The following values are all machine-learning estimates of the named functional's results, rather than calculations or measurements. Some random noise has been added.

The predicted sequential binding energy (energy with which the preformed neutral cluster holds one further neutral interstitial) for the Sn2V complex in Ge (Fd-3m) with an extra W atom between lattice sites attached, using ML-predicted HSE06, is 2.32 eV.
Method: ML-predicted HSE06; property: interstitial trapping energy (energy before capture minus energy after, neutral charge states throughout); structure: Ta at an interstitial site attached to the vacancy-dopant cluster Mg2V in germanium; value: 1.69 eV.
For reference, the ML-predicted HSE06 pair binding energy (energy of the isolated neutral defects minus that of the neutral pair) for a pair of adjacent defects in silicon comprising a substitutional Ge atom and a single Au atom replacing Si is 0.2 eV.
The ML-predicted HSE06 result for the pair binding energy (energy of the isolated neutral defects minus that of the neutral pair) of the S_i defect and Sr at a site normally held by Ge in adjacent positions in the SiGe lattice is about 2.1 eV.
The full dissociation energy (cost of separating the cluster into a vacancy and individual dopants, all neutral) that ML-predicted HSE06 assigns to the Se2NV complex in Si is 7.7 eV.
The complex binding energy (sum of the two neutral formation energies minus that of the neutral pair) that ML-predicted HSE06 assigns to Ge (Fd-3m) containing one Zn atom in place of a host Ge atom and one Mn atom in place of a host Ge atom as nearest neighbours is 0.0 eV.
Result for a pair of adjacent defects in SiGe comprising Be on the Si sublattice and an interstitial Co atom, ML-predicted HSE06 level, binding energy (energy released when two neutral defects form a neutral pair): about 1.63 eV.
For a defect pair in Si (Fd-3m) with Y substituting for Si next to Hf substituting for Si, ML-predicted HSE06 gives the pair dissociation energy (energy needed to split the neutral pair into isolated neutral defects) as 2.9 eV.
For a system consisting of the nearest-neighbour configuration of Li on the Ge sublattice and Pd at an interstitial site in SiGe, ordered as zinc blende (the real alloy is random) (remark: all defects neutral), the ML-predicted HSE06 binding energy is 3.43 eV.
We report the ML-predicted HSE06 pairing energy (isolated neutral defects minus neutral pair, positive if bound) for the Mg-on-Si substitution and interstitial C in adjacent positions in the SiGe, ordered as zinc blende (the real alloy is random) lattice as 0.9 eV.
With the ML-predicted HSE06 functional, the pair dissociation energy (energy needed to split the neutral pair into isolated neutral defects) for a complex of an extra Au atom between lattice sites and Ru on the Si sublattice at nearest-neighbour separation in Si works out to about 2.15 eV.
Density functional theory with ML-predicted HSE06 puts the neutral-pair binding energy (positive when the pair is more stable than its separate neutral parts) for the H_i defect and the N_i defect side by side in Ge (Fd-3m) at 3.04 eV.
For reference, the ML-predicted HSE06 binding energy (separated minus paired, all defects neutral) for an extra Li atom between lattice sites directly beside one H atom in place of a host Ge atom in SiGe, ordered as zinc blende (the real alloy is random) is 1.5 eV.
Method: ML-predicted HSE06; property: complex binding energy (sum of the two neutral formation energies minus that of the neutral pair); structure: the Co_i defect next to a substitutional Hf atom in germanium; value: 1.1 eV.
ML-predicted HSE06 predicts the defect binding energy (pair and separate parts all uncharged, positive means bound) for a single Mg atom replacing Ge as a nearest neighbour of a single Cu interstitial in germanium to be about 1.3 eV.
In the ML-predicted HSE06 description of substitutional Mg on the Ge site and a single N interstitial side by side in SiGe, the neutral-state binding energy is 2.23 eV.
In the ML-predicted HSE06 description of the 1NN complex of Hf substituting for Ge with In at a site normally held by Si in SiGe (F-43m), the neutral complex binding energy is about -0.2 eV.
